Machine-learning estimates for materials that may not exist (not calculations).

Calculations on B2 Ca1 Ga2 O7 (F-43m) with ML-r²SCAN yield an effective mass of holes of 13 m0.

With an ML model of a dielectric-dependent hybrid + SOC, we obtain for the interface of KNbO₃ with KTa₀.₇₅Nb₀.₂₅O₃, (001) orientation, at the in-plane lattice constant of LaAlO₃ (remark: this method failed a lab check) a ΔE_c (second layer relative to the first layer) of 0.5 eV.

With ML-r²SCAN, we obtain for Mn2 Zn5 (P4/mbm) a bulk modulus B_0 of 88 GPa.

With ML-r2SCAN+rVV10, we obtain for As1 Ba6 I3 Rh2 (C2/m) a predicted band-gap energy of 1.3 eV.